Learned estimates of DFT results (not simulated directly).

Within ML-r2SCAN+U and HSE06, CaNiP2O7 in P-1 is found to have a static relative permittivity of 8.3. Within ML-r2SCAN meta-GGA, Y$_{2}$Mn$_{2}$O$_{3}$S$_{2}$ in P$\bar{4}$, no. 81 is found to have a formation energy of -2.57 eV atom⁻¹.